formula, space group, functional, resistivity at 300 K [μΩ cm]
PtZr₃N, #10, ML-r²SCAN, 58
V₈NbZr₃, #160, ML-r²SCAN, 156
Hf2AsN2, R-3m, ML-r²SCAN, 42.3
Bi₂Ni, #2, ML-r²SCAN, 50